Values estimated by a neural network for real and hypothetical materials (not calculations).

crystal, theory, remark, result
amorphous Y0.6B0.4O1.5 on 4H-SiC, ML-r²SCAN with hybrid band edges, a learned potential made the glass; this method failed a lab check, barrier height for electrons going from 4H-SiC to Y₀.₆B₀.₄O₁.₅ 1.0 eV
amorphous Hf₀.₆Pr₀.₄O₁.₃₁N₀.₃₃ in contact with SiGe, ML-r²SCAN with hybrid band edges, a learned potential made the glass; this method failed a lab check; 4f levels left out, barrier height for electrons going from SiGe to Hf₀.₆Pr₀.₄O₁.₃₁N₀.₃₃ 1.8 eV
amorphous Sm₀.₆Si₀.₄O₁.₇ in contact with InAlAs₂, ML-r²SCAN with hybrid band edges, a learned potential made the glass; this method failed a lab check; 4f levels left out, barrier height for electrons going from InAlAs₂ to Sm₀.₆Si₀.₄O₁.₇ 2.2 eV
amorphous Y₀.₆Si₀.₄O₁.₂₄N₀.₃₁ in contact with InSb, ML-r²SCAN with hybrid band edges, a learned potential made the glass; this method failed a lab check, barrier height for electrons going from InSb to Y₀.₆Si₀.₄O₁.₂₄N₀.₃₁ 3.4 eV
amorphous Al₀.₉Nd₀.₁O₀.₉₁N₀.₃₉ in contact with 4H-SiC, ML-r²SCAN with hybrid band edges, a learned potential made the glass; this method failed a lab check; 4f levels left out, barrier height for electrons going from 4H-SiC to Al₀.₉Nd₀.₁O₀.₉₁N₀.₃₉ 0.7 eV
amorphous In₂Si₂O₇ in contact with 4H-SiC, ML-r²SCAN with hybrid band edges, a learned potential made the glass; this method failed a lab check, barrier height for electrons going from 4H-SiC to In₂Si₂O₇ -0.8 eV
amorphous Sr₀.₈Sc₀.₂O₁.₁ in contact with Si, ML-r²SCAN with hybrid band edges, a learned potential made the glass; this method failed a lab check, barrier height for electrons going from Si to Sr₀.₈Sc₀.₂O₁.₁ 1.1 eV
amorphous Si₀.₃Hf₀.₇O₂ in contact with 1L-MoS₂, ML-r²SCAN with hybrid band edges, a learned potential made the glass; this method failed a lab check, barrier height for electrons going from MoS₂ to Hf₀.₇Si₀.₃O₂ 2.4 eV
amorphous Ga₀.₉Ca₀.₁O₁.₄₅ in contact with 4H-SiC, ML-r²SCAN with hybrid band edges, a learned potential made the glass; this method failed a lab check, barrier height for electrons going from 4H-SiC to Ga₀.₉Ca₀.₁O₁.₄₅ -0.9 eV
amorphous B₀.₇Al₀.₃O₁.₅ in contact with GaN, ML-r²SCAN with hybrid band edges, a learned potential made the glass; this method failed a lab check, barrier height for electrons going from GaN to B₀.₇Al₀.₃O₁.₅ 4.3 eV
amorphous Sn₀.₇Nd₀.₃O₁.₈₅ in contact with 1L-WS₂, ML-r²SCAN with hybrid band edges, a learned potential made the glass; this method failed a lab check; 4f levels left out, barrier height for electrons going from WS₂ to Sn₀.₇Nd₀.₃O₁.₈₅ -0.4 eV
amorphous Al₀.₈Lu₀.₂O₁.₂₉N₀.₁₄ in contact with 1L-WS₂, ML-r²SCAN with hybrid band edges, a learned potential made the glass; this method failed a lab check, barrier height for electrons going from WS₂ to Al₀.₈Lu₀.₂O₁.₂₉N₀.₁₄ 2.0 eV